Estimated by a model fitted to DFT

## orthorhombic antiperovskite Ba3GeO(010) on top of tetragonal In2S3(001)
ML-r2SCAN+rVV10 results
work of separation: 1.11 J/m²

## orthorhombic CaTi2O4(001) on top of cubic NaBr(100)
ML-r2SCAN+rVV10 results
remark: this method failed a lab check: work of separation
work of separation: 0.62 J/m²

## tetragonal FeGa3(111) on top of orthorhombic PbCl2(001)
ML-r2SCAN+rVV10 results
work of separation: 0.74 J/m²

## ε-Cu15Si4(100) on top of tetragonal NbTe4(100)
ML-r2SCAN+rVV10 results
work of separation: 1.21 J/m²

## cubic LaZn(111) on top of antifluorite Rh2P(111)
ML-r2SCAN+rVV10 results
work of separation: 2.84 J/m²

## cubic YbHg(100) on top of monoclinic HfS3(001)
ML-r2SCAN+rVV10 results
remark: this method failed a lab check: work of separation
work of separation: 2.2 J/m²

## rhombohedral RbNdS2(0001) on top of hexagonal WS2(0001)
ML-r2SCAN+rVV10 results
work of separation: 0.22 J/m²

## tetragonal TiSb2(110) on top of cubic V3Sb(100)
ML-r2SCAN+rVV10 results
work of separation: 2.75 J/m²

## I4/mmm OsAl2(001) on I4/mmm CaO2(001)
ML-r2SCAN+rVV10 results
work of separation: 7.29 J/m²

## rhombohedral YOF(0001) on top of quartz-type AlAsO4(0001)
ML-r2SCAN+rVV10 results
work of separation: 0.91 J/m²

## cubic YMg(100) on top of tetragonal NbRu(110)
ML-r2SCAN+rVV10 results
work of separation: 3.05 J/m²

## P-6m2 LiPd(0001) on I4/mcm Zr2Si(001)
ML-r2SCAN+rVV10 results
work of separation: 3.9 J/m²